Surrogate-model predictions for known or invented materials

* HgSb (Pbca): ML-r2SCAN+rVV10 electron effective mass along the c axis 0.209 m_0
* TaCd3Ge5W3O24 (#2): ML-r²SCAN electron effective mass along the c axis 2.51 m_0
* KPO2NH (R-3): ML-r²SCAN electron effective mass along the c axis 0.53 m_0
* KZnTlS3 (#63): ML-r²SCAN electron effective mass along the c axis 0.29 m_0
* Na4Pt3O8 (R-3m): ML-r²SCAN electron effective mass along the c axis 1.76 m_0
* Bi2GeSe4 (#8): ML-r2SCAN+rVV10 electron effective mass along the c axis 0.52 m_0
* YbF3 (P42): ML-r²SCAN electron effective mass along the c axis 38 m_0
* K2OsBr4F2 (#139): ML-r2SCAN+rVV10 electron effective mass along the c axis 18.5 m_0
* Ba2InCrO5 (#36): ML-r2SCAN+rVV10 electron effective mass along the c axis 0.61 m_0
* FrKTe (#62): ML-r2SCAN+rVV10 electron effective mass along the c axis 0.262 m_0
* K3VO4 (#44): ML-r²SCAN electron effective mass along the c axis 5.8 m_0
* BaCoIrS6 (P312): ML-r2SCAN+U electron effective mass along the c axis 2.08 m_0